Rough figures, taken from calculations and perturbed at random

1. 4H-SiC, nearest-neighbor pair of an O interstitial and Cl replacing a C atom: approximate HSE06 transition level above valence band (+1/0) 2.77 eV
2. HfSiO4 (I41/amd), first-neighbour pair formed by substitutional Y on the Hf site and N on the O sublattice: approximate HSE06 energy of the 0/-1 transition above the valence band top 2.28 eV
3. monoclinic HfO2 (P21/c), N on O's site next to N on O's site: approximate HSE06 transition level above valence band (+4/+3) 1.65 eV
4. Hf0.5Zr0.5O2 in hafnia's polar orthorhombic form, with Hf and Zr in alternate (001) planes, W on the Hf site beside a Sr atom occupying a Hf site: approximate HSE06 (remark: some electrons of Sr_Hf–W_Hf(-5) may be the host's own; Sr_Hf–W_Hf(-5) may not be converged; some electrons of Sr_Hf–W_Hf(-6) may be the host's own; Sr_Hf–W_Hf(-6) may not be converged) -5/-6 ionization level above the VBM 5.46 eV
5. wurtzite GaN (P63mc), As on N's site next to interstitial Ga: approximate HSE06 position of the +3/+1 level above the VBM 2.01 eV
6. rutile GeO2, nearest-neighbour pair of Al on the Ge sublattice and a single Al atom replacing Ge: approximate HSE06 energy of the -1/-2 transition above the valence band top 0.64 eV
7. zinc-blende GaAs (F-43m), Ga_As substitution paired with an extra, interstitial H atom: approximate HSE06 0/-1 thermodynamic level (from VBM) 0.23 eV
8. monoclinic ZrO2, Mg on Zr's site next to Nb on Zr's site: approximate HSE06 (remark: the host may rearrange around Mg_Zr–Nb_Zr(+2); the host may rearrange around Mg_Zr–Nb_Zr(+1)) location of ε(+2/+1) above the valence band edge 1 eV
9. zinc-blende ZnTe, N on Te's site next to P on Te's site: approximate HSE06 (remark: the host may rearrange around N_Te–P_Te(+2)) transition level for +2/-2 relative to the VBM 0.06 eV
10. Si2N2O (Cmc21), N vacancy beside F replacing an O atom: approximate HSE06 (remark: F_O–v_N(+4) may not be converged; F_O–v_N can rearrange into a lower defect; at or just beyond a band edge in HSE06) thermodynamic +4/+2 level above the valence band -0.47 eV
11. silicon, Zn on Si's site next to interstitial Na: approximate HSE06 (remark: at or just beyond a band edge in HSE06) transition level above valence band (+1/0) -0.43 eV
12. 2H-MoS2 (P63/mmc), P_S-V_Mo pair: approximate HSE06 (remark: P_S–v_Mo(-1) can rearrange into a lower defect; P_S–v_Mo can rearrange into a lower defect) location of ε(-1/-2) above the valence band edge 0.4 eV
13. α-Al2O3 (R-3c), complex of Ti on the Al sublattice and C on the O sublattice at nearest-neighbour separation: approximate HSE06 (remark: C_O–Ti_Al(+4) may not be converged) transition level above valence band (+4/+3) 0.93 eV
14. zinc-blende GaSb, Te_Sb-V_Ga pair: approximate HSE06 ε(-1/-2) above the valence band maximum -0.02 eV
15. cubic Y2O3 (Ia-3), nearest-neighbor pair of a H atom at an interstitial site and Ca at an Y site: approximate HSE06 energy of the 0/-2 transition above the valence band top 3.77 eV
16. beta-Ga2O3, C on the O sublattice immediately neighbouring the S_O substitutional defect: approximate HSE06 (remark: at or just beyond a band edge in HSE06) thermodynamic charge transition level (0/-2) from the valence band 4.48 eV
17. α-quartz SiO2, nearest-neighbor pair of N at an O site and substitutional F on the O sublattice: approximate HSE06 (remark: F_O–N_O(+1) has rearranged away from the named sites; F_O–N_O(0) has rearranged away from the named sites) +1/0 level relative to the VBM 1.11 eV
18. diamond, complex of one Al atom in place of a host C atom and Sn on the C sublattice at nearest-neighbour separation: approximate HSE06 0/-1 thermodynamic level (from VBM) 3.88 eV
19. wurtzite AlN, B at an Al site paired with a Ca_Al substitution: approximate HSE06 (+1/0) level measured from the valence band maximum 0.46 eV
20. C-type Sc2O3, O vacancy: approximate HSE06 (remark: at or just beyond a band edge in HSE06) E(-1/-2) − E_VBM 5.93 eV
21. zincite (ZnO), one Li atom in place of a host Zn atom directly beside the S_O substitutional defect: approximate HSE06 (remark: Li_Zn–S_O(+5) can rearrange into a lower defect; Li_Zn–S_O(+5) may not be converged; Li_Zn–S_O(+3) has rearranged away from the named sites; Li_Zn–S_O(+3) may not be converged) ε(+5/+3) − E_V 0.22 eV
22. bulk 2H-WSe2, complex of a single P atom replacing Se and O occupying one Se site at nearest-neighbour separation: approximate HSE06 transition level above valence band (0/-1) 0 eV
23. bixbyite In2O3, Al on the In site paired with a Si_In substitution: approximate HSE06 +2/+1 level relative to the VBM 0.7 eV
24. 2H-WS2, W monovacancy next to H at an interstitial site: approximate HSE06 (remark: v_W–H_i(-3) may not be converged; at or just beyond a band edge in HSE06) thermodynamic -2/-3 level above the valence band 1.74 eV